formula & symmetry & functional & formation energy per atom [eV atom⁻¹] \\
\hline
calcium uranium phosphide Ca₃UP₄ & I2₁2₁2₁, no. 24 & ML-r²SCAN & -1.27 \\
Sr15Ti16SnO48 & Fmm2 & ML-HSE06 & -3.21 \\
triclinic Ba$_{2}$In$_{2}$NbP$_{5}$ & P$\bar{1}$, no. 2 & ML-r²SCAN & -0.77 \\
tetragonal V$_{2}$Pd$_{3}$ & P4/nmm, no. 129 & ML-r²SCAN+rVV10 & -0.27 \\